Estimates, from a fitted model

For each compound: ML-estimated χ [electron volts]; ML-estimated band gap [electron-volts]; ML-estimated Debye temperature [K]; ML-estimated static dielectric constant ε(0); ML-estimated high-frequency dielectric constant
RbPr2Te2PbCl5: 3.06, 2.1, 170, 14, 4.94
Na5SnCN2Cl3: 2.00, 3.0, 260, 7.7, 2.95
tin tetrachloride (SnCl4): 4.05, 4.6, 130, 4.5, 2.90
EuFe2B2As4: 3.89, 0.44, 300, 18, 13.6
Rb6SnNCBr3: 1.37, 2.0, 130, 7.9, 3.41
Na4Sc3Mn6Cl16Br9: 3.32, 3.9, 190, 7.0, 3.25
europium(III) bromide (EuBr3): 5.03, 2.4, 150, 8.0, 4.34
CH6NGeBr3: 3.25, 2.8, 170, 5.6, 3.23
H2SrPt2Ba8N8: 1.67, 0.9, 210, 22, 7.1
Zn1.17Sn0.83N2: 4.11, 1.5, 460, 13, 6.3
TeS: 4.36, 1.4, 170, 19, 11.4
As2H18C6BrN: 2.18, 4.6, 240, 4.3, 2.76
hydrogen selenide (H2Se): 2.66, 4.2, 170, 4.7, 3.33
Ge0.13Te0.2Pb0.87Se0.8: 4.06, 0.26, 170, 260, 23.6
As0.11P0.89: 4.03, 0.30, 300, 13, 10.7
ordered Hf0.5Zr0.5Se2: 4.98, 1.0, 200, 39, 9.4
Ta3Ag9SnTe12Se: 4.04, 1.2, 130, 10, 8.2
Te0.21Se0.79: 4.50, 1.4, 160, 16, 11.3
AlN2SeS2Br5: 3.62, 2.5, 130, 5.8, 4.06
Xe0.95Mo0.05: 1.41, 6.4, 72, 3.0, 3.29
CF6NSnCl3: 4.22, 4.4, 160, 4.4, 2.27
PbBr4: 4.95, 2.1, 100, 9, 4.84